Estimated by a model fitted to DFT

With ML-predicted r2SCAN, we obtain for In substituting Zr and migrating via a Zr vacancy, q = -5 in tetragonal ZrO2 a migration barrier of 2.72 eV. Calculations on B on Ge's site next to interstitial Li in zinc-blende SiGe (F-43m) (an ordered alloy) with surrogate HSE06 yield a pair binding energy for a Fermi level at the valence band's top of 0.3 eV. With ML-HSE06, we obtain for the Si_Ti-Sr_O pair in tetragonal SrTiO3 an energy lowering upon pairing, Si_Ti(0) + Sr_O(0) → Si_Ti–Sr_O(0) of 0.59 eV. Calculations on F occupying one O site directly beside the Br_O substitutional defect in HfO2 (Pca21) with estimated HSE06 yield a binding energy (positive if they attract) (Br_O(+3) + F_O(+1) → Br_O–F_O(+4)) of -0.38 eV. With ML-predicted HSE06, we obtain for a nearest-neighbor pair of Zr on the Al site and substitutional Nb on the Al sublattice in corundum (Al2O3) a binding energy (positive if they attract) (between neutral defects) of 1.24 eV. With ML-HSE06, we obtain for Cd on In's site next to N on O's site in InGaZnO4 (P2/m) (an ordered alloy) a complex binding energy for total charge +4 of 1.98 eV. Calculations on N at a site normally held by O with As on the O sublattice as its nearest neighbour in hafnon, HfSiO4 with ML-estimated HSE06 yield an energy released by the reaction As_O(-1) + N_O(-1) → As_O–N_O(-2) of -0.26 eV. Calculations on Li on the Ga sublattice and one In atom in place of a host Ga atom on neighbouring sites in 3C-GaP with ML-predicted HSE06 yield a binding energy of the -2 complex of 0.02 eV. With ML-estimated HSE06, we obtain for the nearest-neighbour configuration of one As atom in place of a host O atom and a vacancy on the Zr sublattice in HfZrO4 (Pc) (an ordered alloy) (remark: shallow levels aren't counted) a transition level above valence band (-1/-3) of 3.22 eV. Calculations on the Ca_La-Ni_i complex in rhombohedral LaAlO3 with ML-estimated HSE06 yield a fixed-charge binding energy (q = +3) of 1.44 eV. With surrogate HSE06, we obtain for a complex of a Ca_Al substitution and P replacing an Al atom in wurtzite AlN an association energy for Ca_Al(0) + P_Al(+2) → Ca_Al–P_Al(+2) of 0.64 eV. Calculations on the S_Ge-Te_Ge pair in germanium with surrogate HSE06 yield a binding energy of the 0 complex of 1.67 eV. Calculations on the Hf-on-Zn substitution with one N atom in place of a host Se atom as its nearest neighbour in zinc-blende ZnSe with ML-predicted HSE06 yield a binding energy (Fermi level at the valence band's top) of 1.19 eV. With ML-HSE06, we obtain for Mg occupying one In site in the first coordination shell of Na occupying one In site in bixbyite In2O3 a pair binding energy (Mg_In(0) + Na_In(0) → Mg_In–Na_In(0)) of 1.22 eV. Calculations on Cd on Si's site next to La on Si's site in zircon, ZrSiO4 with surrogate HSE06 (remark: shallow levels aren't counted) yield a transition level below conduction band (+1/0) of 5.42 eV. With surrogate hybrid DFT (HSE06), we obtain for a pair made of a Ge-on-Mo substitution and a vanadium interstitial in molybdenite (molybdenum disulphide) (P6_3/mmc) a binding energy of the complex for neutral defects (energy cost of separating the pair) of 3.16 eV. With ML-HSE06, we obtain for Ru_i with charge +1 in SiC (F-43m) (3C) an energy barrier for diffusion (excluding formation) of 2.28 eV. With ML-estimated HSE06, we obtain for substitutional Li on the Ti sublattice paired with a Cu interstitial in anatase TiO2 a binding energy when E_F lies at the conduction band's bottom of 0.77 eV. Calculations on Be on Ga's site next to Se on O's site in beta-Ga2O3 (C2/m) with estimated HSE06 yield a binding energy (Fermi level at mid-gap) of 0.49 eV. With surrogate HSE06, we obtain for the B_Sn-I_O complex in litharge-type SnO a binding energy (positive if they attract) (B_Sn(0) + I_O(+1) → B_Sn–I_O(+1)) of 0.8 eV. Calculations on the nearest-neighbour configuration of one Ni atom in place of a host B atom and the Ta_B substitutional defect in h-BN with ML-HSE06 (remark: shallow levels aren't counted) yield a transition level below conduction band (-1/-2) of 0.95 eV. Calculations on the first-neighbour pair formed by interstitial Li and one Lu atom in place of a host Ge atom in tetragonal GeO2 with estimated HSE06 yield a Fermi-level-dependent binding energy at mid-gap of 0.53 eV. With surrogate HSE06, we obtain for the V_Ga defect paired with the As monovacancy at nearest-neighbour distance in CuAu-I ordered InGaAs2 (P-4m2) (an ordered alloy) a binding energy with pair and constituents neutral of 2.23 eV. Calculations on the Ga_C-P_C pair in diamond with estimated HSE06 (remark: shallow levels aren't counted) yield a +1/0 level, VBM-referenced of 0.59 eV. Calculations on one Zr atom in place of a host Ga atom as a nearest neighbour of the Fe-on-Ga substitution in wurtzite GaN (P63mc) with ML-HSE06 yield a neutral complex dissociation energy of 1.15 eV. Calculations on the nearest-neighbour configuration of the B_Mg substitutional defect and the C interstitial in rock-salt MgO with surrogate HSE06 yield a binding energy at E_F = mid-gap of 2.99 eV. Calculations on rhenium substituting for zinc beside substitutional indium on the zinc sublattice in zinc-blende ZnS with ML-predicted HSE06 (remark: shallow levels aren't counted) yield a position of the +1/0 level above the VBM of 2.57 eV. With ML-predicted DFT-HSE06, we obtain for vanadium at a substitutional site adjacent to interstitial Ni in elemental silicon-I (remark: shallow levels aren't counted) a donor level (0/+) above Ev of 0.53 eV. Calculations on Y hopping via vacancies in BeO (P63mc) (wurtzite, on Be's site, paired with a vacancy of Be, charge -1) with ML-estimated HSE06 yield a migration barrier of 2.48 eV. Calculations on the Ga_Sn-Ni_Sn complex in rutile SnO2 with ML-estimated HSE06 yield a complex binding energy, Ga_Sn(0) + Ni_Sn(0) → Ga_Sn–Ni_Sn(0) of 0.55 eV. Calculations on the 1NN complex of substitutional Na on the Ca site with one C atom in place of a host Ca atom in CaF2 (Fm-3m) with ML-HSE06 yield a binding energy with the Fermi level at the conduction band's bottom of -1.09 eV. Calculations on interstitial Fe atoms in the +2 charge state in Si3N4 (β-phase) with ML-estimated r2SCAN yield a rate-limiting migration barrier of 0.47 eV.